La4RhCu3 (Pmm2)
functional: ML-r2SCAN
ρ: 7.16 g/cm³

MgTi4GaN2 (P-6m2)
functional: ML-r2SCAN
ρ: 4.76 g/cm³

Ba9Sr3Sn8Pb4O36 (P4212)
functional: ML-r2SCAN
ρ: 7.30 g/cm³

Lu3Rh3Se4 (Cmmm)
functional: ML-vdW-DF-cx
ρ: 9.8 g/cm³

ErHf3B (P4mm)
functional: ML-r2SCAN
ρ: 11.6 g/cm³

La2SbAl3O9 (P-3c1)
functional: ML-BEEF-vdW
ρ: 5.33 g/cm³

ZnTiO3 (R-3)
functional: ML-HSE06
ρ: 5.21 g/cm³

YSiCN (P3m1)
functional: ML-HSE06
ρ: 4.75 g/cm³

Fe3InO6 (Cc)
functional: ML-r2SCAN
ρ: 5.52 g/cm³

Ti5Mo7B8 (R3m)
functional: ML-r2SCAN
ρ: 7.20 g/cm³

Zn4La (I4/m)
functional: ML-r2SCAN
ρ: 6.89 g/cm³

Sr3ZrO5 (P2/c)
functional: ML-r2SCAN
ρ: 5.10 g/cm³

MgAlPTe (Pna21)
functional: ML-HSE06
ρ: 3.30 g/cm³

UTeO6 (P21/c)
functional: ML-r2SCAN
ρ: 7.06 g/cm³

Pb2SiO6 (C2/c)
functional: ML-r2SCAN+U+rVV10
ρ: 7.55 g/cm³

Sc2GaPd (I4/mmm)
functional: ML-r2SCAN
ρ: 6.02 g/cm³

LaMoNb2 (P4/mmm)
functional: ML-r2SCAN
ρ: 8.24 g/cm³

Ca2TcF8 (Pm)
functional: ML-r2SCAN
ρ: 3.82 g/cm³

PtGe4 (Ccce)
functional: ML-r2SCAN
ρ: 8.90 g/cm³

YCo2ZnGa2 (P-3m1)
functional: ML-r2SCAN
ρ: 7.25 g/cm³

Ti3Au (I4/mmm)
functional: ML-r2SCAN
ρ: 8.49 g/cm³

GaY4As5 (I-4)
functional: ML-r2SCAN
ρ: 5.40 g/cm³

PdTeMoO6 (Pnnn)
functional: ML-r2SCAN
ρ: 5.75 g/cm³

LaHg14Bi (Amm2)
functional: ML-r2SCAN
ρ: 12.5 g/cm³